Estimated by a model fitted to DFT

Within surrogate HSE06, a N_i interstitial beside a Sc atom occupying a Hf site in monoclinic HfO2 [P21/c] (remark: shallow levels aren't counted) is found to have a transition level above valence band (+2/+1) of 1.41 eV.

Phosphorus incorporated on the aluminum sublattice complexed with vanadium in an interstitial position in alpha-Al$_{2}$O$_{3}$ was studied in surrogate DFT-HSE06 (remark: shallow levels aren't counted), where its transition level above valence band (+4/+3) equals 3.17 eV.

Within surrogate HSE06, Mo on Zr's site next to Re on Zr's site in monoclinic ZrO2 [P21/c] (remark: shallow levels aren't counted) is found to have a transition level above valence band (-1/-2) of 4.86 eV.

The Hf_i defect as a nearest neighbour of an extra Co atom between lattice sites in HfZrO4 [Pc] (an ordered alloy) was studied in ML-estimated HSE06 (remark: shallow levels aren't counted), where its transition level above valence band (0/-1) equals 4.74 eV.

Within surrogate HSE06, a single Na interstitial and the Hf-on-Y substitution side by side in bixbyite Y2O3 (remark: shallow levels aren't counted) is found to have a transition level above valence band (+2/+1) of 4.89 eV.

Within estimated HSE06, the first-neighbour pair formed by an interstitial N atom and the O-on-Si substitution in 4H-SiC (remark: shallow levels aren't counted) is found to have a E(+2/+1) − E_VBM of 0.15 eV.

Within ML-predicted HSE06, one Ca atom in place of a host Al atom in the first coordination shell of interstitial O in wurtzite AlN (remark: shallow levels aren't counted) is found to have a ε(0/-1) − E_V of 1.39 eV.

Within estimated HSE06, Re on Zn's site next to Ti on Zn's site in crystalline InGaZnO4, with Ga and Zn ordered in rows (remark: shallow levels aren't counted) is found to have a E(+5/+4) − E_VBM of 1.23 eV.

The first-neighbour pair formed by B occupying one Si site and As at a site normally held by O in α-quartz SiO2 was studied in surrogate HSE06 (remark: shallow levels aren't counted), where its ε(+3/+2) referenced to the valence band edge equals 0.7 eV.

Within estimated HSE06, Zn on the B sublattice with the As-on-B substitution as its nearest neighbour in zinc-blende BN (remark: shallow levels aren't counted) is found to have a ε(+1/-1) − E_V of 4.34 eV.

Within ML-predicted HSE06, La on Ga's site next to interstitial Cl in wurtzite GaN [P63mc] (remark: shallow levels aren't counted) is found to have a transition level above valence band (0/-1) of 2.5 eV.

Within estimated HSE06 hybrid DFT, interstitial O next to interstitial vanadium (V, which isn't a vacancy) in diamond cubic Si [Fd-3m] (remark: shallow levels aren't counted) is found to have a transition level above valence band (+1/0) of 1.1 eV.